Estimates, from a fitted model

ML-estimated bandgap [eV]:
Ba0.66Ca2.34Sb2 1.44
Ba2CdGe2OS6 3.17
K3InSb2 (P21/c, monoclinic) 0.92
HfH2N2 (P21/c, monoclinic) 3.18
Rb4BiAs3Se7 1.08
SnTe0.41O1.59 (P-3m1) 1.68
NdCoSeO2 1.18
B2PbO3F2 5.58
CaSi2Mn0.3B1.7O8 4.77
Na2CdGeO4 3.69
BaAgAuGeSe4 1.55
Tl5Ag2P3Se9 1.69
Na0.03K0.97CrP2S6 1.81
La2FeBO6 2.29
KZnGaS3 3.52
PtSnSe 0.54
Bi2Te0.2Se2.8 0.38
Rb1.78Cs0.22TeBr6 2.07
Al1.81Cu0.19S2.9 3.05
YSrCuO3 3.38
Rb9Ga13S24 3.42
Sr2As2Se5 1.53
Nb6VAs3O25 3.16
Al1.69Ga2.31Bi2O9 2.95